Surrogate-model predictions

Formula  Functional  Remark  Ideal work of separation (W_sep) [J m-2]
I41md TaP(001)/Fm-3m Fe3Si(100) interface  surrogate r2SCAN+rVV10  -  4.94
Pm-3m ScPt(110) on Pnnm CuSe2(001)  surrogate r2SCAN+rVV10  -  2.55
C2/c CaAl4O7(100)/Fm-3m Be2C(111) interface  surrogate r2SCAN+rVV10  -  0.94
P4/mmm NbIr(110)/Pm-3m MgAu(110) interface  surrogate r2SCAN+rVV10  -  2.95
I4/mcm Ni2B(101)/P63/mmc Tm(0001) interface  surrogate r2SCAN+rVV10  -  4.45
Fm-3m Rh(100)/Fm-3m LaS(100) interface  surrogate r2SCAN+rVV10  -  2.85
Fm-3m Au(110)/C2/c BiVO4(010) interface  surrogate r2SCAN+rVV10  this method failed a lab check: work of separation  0.71
P63/mcm Hf5Ge3(10-10) on Pm-3m Ba3SnO(110)  surrogate r2SCAN+rVV10  -  1.51
I4/mmm VNi3(001)/Pnma GeS(100) interface  surrogate r2SCAN+rVV10  this method failed a lab check: work of separation  2.51
Fm-3m VN(100)/Pnma Cr3C(001) interface  surrogate r2SCAN+rVV10  -  4.02
P-3m1 MgAl2C2(0001)/I41/amd ZrSiO4(100) interface  surrogate r2SCAN+rVV10  -  1.36
Im-3m Na(110)/R-3m RbTmS2(0001) interface  surrogate r2SCAN+rVV10  this method failed a lab check: work of separation  0.21
Pm-3m YPd3(100)/I4/mcm Hf2Ge(211) interface  surrogate r2SCAN+rVV10  -  3.95
Ia-3 Pr2O3(110)/P21/c LaTaO4(100) interface  surrogate r2SCAN+rVV10  -  2
Fm-3m Au(100)/F-43m ZnSe(100) interface  surrogate r2SCAN+rVV10  this method failed a lab check: work of separation  1.06
Pm-3m RuAl(100) on I4/m Ti4O5(001)  surrogate r2SCAN+rVV10  -  4.09
Pm-3m Ti3AlN(111)/Im-3m V(100) interface  surrogate r2SCAN+rVV10  -  4.2
R-3 ZnGeO3(0001) on Fm-3m Li2Se(111)  surrogate r2SCAN+rVV10  -  1.22
R3m InSe(0001)/Pnma SnSe(100) interface  surrogate r2SCAN+rVV10  -  0.27
Cmcm V2B3(111)/R-3m Bi2Se3(0001) interface  surrogate r2SCAN+rVV10  this method failed a lab check: work of separation  0.75
Fddd TiSi2(111)/C2/c ZrMo2O8(001) interface  surrogate r2SCAN+rVV10  this method failed a lab check: work of separation  0.85
I4/mcm Ta2Si(101)/C2/m TiO(20-1) interface  surrogate r2SCAN+rVV10  -  2.69
P4/nmm PaAs2(001)/R-3 Pd20Te7(01-12) interface  surrogate r2SCAN+rVV10  -  1.78
P4/mmm FePt(101)/P63/mmc Na3Sb(10-10) interface  surrogate r2SCAN+rVV10  this method failed a lab check: work of separation  1.12